Properties predicted by machine learning for materials that may not exist.

[ML-HSE06] KSbTePS3 (Cc), Sb vacancy (remark: further charges may be stable): E(0/−) - E_VBM = 0.65 eV
[ML-DD-RSH-CAM] Mg2ZnSiS4 (Pmn21), P on S's site (remark: further charges may be stable): E(0/−) - E_VBM = 1.44 eV
[ML-r²SCAN with HSE06 band edges] BaK2O2 (I41/amd), K vacancy (remark: further charges may be stable): E(0/−) - E_VBM = 0.78 eV
[ML-HSE06] magnesium selenide (F-43m, #216), Cu substituting for Mg (remark: further charges may be stable): E(0/−) - E_VBM = 1.50 eV
[ML-HSE06] potassium calcium mercury selenide (K6CaHg4Se4) (P-43m, #215), Ca-site vacancy (remark: further charges may be stable): E(0/−) - E_VBM = 0.72 eV
[ML-DD-RSH-CAM] BeAlSbTe (R3m), Si on Sb's site (remark: further charges may be stable): E(0/−) - E_VBM = 0.09 eV
[ML-HSE06] Hf2N2Se (P63/mmc, #194), Nb substituting for Hf (remark: further charges may be stable): E(0/−) - E_VBM = 1.66 eV
[ML-r²SCAN+rVV10 with HSE06 band edges] hafnium molybdate (P-31c, #163), Sn substituting for Hf (remark: further charges may be stable): E(0/−) - E_VBM = 4.38 eV
[ML-DD-RSH-CAM] aluminum gallium phosphide (AlGaP2) (R3m, #160), P-site vacancy (remark: further charges may be stable): E(0/−) - E_VBM = 1.50 eV
[ML-DD-RSH-CAM] indium gallium oxide (InGa3O6) (P-1, #2), Mg substituting for In (remark: further charges may be stable): E(0/−) - E_VBM = 2.10 eV
[ML-r²SCAN with HSE06 band edges] orthorhombic silver aluminium oxide, N substituting for O (remark: further charges may be stable): E(0/−) - E_VBM = 2.05 eV
[ML-DD-RSH-CAM] CdHfN2 (P3m1), interstitial N (remark: further charges may be stable): E(0/−) - E_VBM = 1.41 eV
[ML-r²SCAN with HSE06 band edges] Ca3HfSi2O9 (P21/c, #14), Co substituting for Hf (remark: further charges may be stable): E(0/−) - E_VBM = 1.96 eV
[ML-HSE06] potassium copper selenide (KCuSe) (P4332, #212), Cu interstitial (remark: further charges may be stable): E(0/−) - E_VBM = 1.91 eV
[ML-r²SCAN+rVV10 with HSE06 band edges] silicon(IV) selenide (P21/c, #14), Sc substituting for Si (remark: further charges may be stable): E(0/−) - E_VBM = 0.91 eV
[ML-HSE06] WMoSe4 (P-6m2), Y on W's site (remark: further charges may be stable): E(0/−) - E_VBM = 0.28 eV